A fitted model's guesses for known or invented materials (not calculations).

1. arsenopyrite-type AsFeSe, (100)-oriented surface, from the bulk band edges: ML-DFT-HSE06 electron affinity χ 4.47 eV